The following values are all machine-learning estimates of the named functional's results, rather than calculations or measurements. Some random noise has been added.

ML-predicted r2SCAN+rVV10 interfacial work of separation (both surfaces relaxed, impurity retained by the one that binds it more strongly) for Cu(111) on MoO2(010) (tugarinovite structure) with 6.2 atoms/nm² of B between them (remark: this method has passed no lab check, and failed one on pairs that react): 1.9 J/m².
[ML-predicted r2SCAN] The relaxed separation energy per unit area for an overlayer of Ru(0001) on B-type pentoxide-type Nb2O5(111) with 11.9 B atoms per square nanometre at the buried interface (remark: not checked against measurements) is 1.0 J/m².
The ML-predicted r2SCAN value of the work of adhesion (energy per area to part the interface into relaxed surfaces, leaving the impurity where the energy is lower) for a layer of CuAu(101) on a substrate of TaB(111) (CrB structure) with 12.9 atoms of F per square nanometre sandwiched between them (remark: not checked against measurements) is 0.3 J/m².
For the relaxed film-substrate work of separation for the Pd(111)/rutile-type OsO2(110) boundary decorated with 1.0e15 H atoms per square centimetre (remark: this method has passed no lab check, and failed one on pairs that react), the ML-predicted r2SCAN+rVV10 value is 1.3 J/m2.
The ML-predicted r2SCAN+rVV10 prediction for the film-substrate work of separation (including relaxation, with the impurity remaining on the surface where it is more stable) of a layer of Ru(0001) on a substrate of B-ended aluminium diboride-type NbB2(0001) with 3.4e14 atoms/cm² of H sandwiched between them (remark: this method has passed no lab check, and failed one on pairs that react) is about 4.5 J/m².
The table lists the ML-predicted r2SCAN+rVV10 relaxed work of separation for the Rh(111)/Si-ended La2SiO5(010) (X1 oxyorthosilicate structure) interface after the addition of Mn at an areal density of 8.1 nm^-2 (remark: this method failed a lab check: a work of adhesion's change between two substrates) as 1.6 J/m2.
The impurity-modified work of separation that ML-predicted r2SCAN assigns to Pt(001) bonded to MgO(110) (rock salt structure) with C at a coverage of 0.15 ML in between (remark: not checked against measurements) is about 1.6 J/m2.
For the relaxed separation work (lower of the values for leaving the impurity on the film or on the substrate) of Ru(0001)/Sr-ended SrSnO3(010) (orthorhombic perovskite structure) with F at an areal density of 6.1 nm^-2 between film and substrate (remark: this method failed a lab check: a work of adhesion's change between two substrates), ML-predicted r2SCAN+rVV10 yields about 1.0 J/m².
ML-predicted r2SCAN puts the relaxed separation work for Sn(100) deposited over 6.3 F atoms per square nanometre on B-ended ScB2(0001) (aluminium diboride structure) (remark: not checked against measurements) at about 1.3 J/m².
Note on a layer of Sr(111) on a substrate of CuAl2-type W2B(101) with Mn at an areal density of 10.7 nm^-2 sandwiched between them (remark: this method has passed no lab check, and failed one on pairs that react): interfacial work of separation (both surfaces relaxed, impurity retained by the one that binds it more strongly) with ML-predicted r2SCAN+rVV10 is 2.61 J/m2.
